# A fitted model's guesses for materials that may not exist

ML-r2SCAN+rVV10 gives non-crystalline Hf$_{28.9}$La$_{11.3}$O$_{29.9}$N$_{29.9}$ (remark: a learned potential made the glass) a formation energy per atom of -2.70 eV per atom.
ML-r²SCAN predicts that C$_{30}$H$_{32}$N$_{2}$O$_{8}$ (P$\bar{1}$) has an estimated VBM–CBM gap of 2.56 eV.
ML-r2SCAN+rVV10 with HSE06 band edges gives zinc gallate (001) covered by lead (111) a Schottky barrier height for electrons of 0.74 eV.
ML-r²SCAN predicts that Bi$_{4}$SiSe$_{7}$ (P$\bar{3}$m1) has a rigidity modulus of 16.8 GPa.